Output of a DFT surrogate for materials that may not exist

[ML-r²SCAN+rVV10] Ga0.64Ge0.22W0.14O1.82 glass (remark: a learned potential made the glass): formation energy = -2.0 eV/atom
[ML-r²SCAN+rVV10] amorphous Si53B34Bi13 oxide (remark: a learned potential made the glass): formation energy = -2.6 eV/atom
[ML-r²SCAN+rVV10] amorphous In24As13Se63 (remark: a learned potential made the glass): formation energy = -0.4 eV/atom
[ML-r²SCAN+rVV10] amorphous Al66Si29Y5 oxide (remark: a learned potential made the glass): formation energy = -3.2 eV/atom
[ML-r²SCAN+rVV10] C0.65Si0.2N0.15 glass (density 3.153 g/cm³) (remark: a learned potential made the glass): formation energy = 0.2 eV/atom
[ML-r²SCAN+rVV10] Al0.48In0.39Sn0.13O1.565 glass (remark: a learned potential made the glass): formation energy = -2.4 eV/atom
[ML-r²SCAN+rVV10] As27Ba23S33Sb17 glass (remark: a learned potential made the glass): formation energy = -0.8 eV/atom
[ML-r²SCAN+rVV10] Ge53S19Te28 glass (remark: a learned potential made the glass): formation energy = 0.0 eV/atom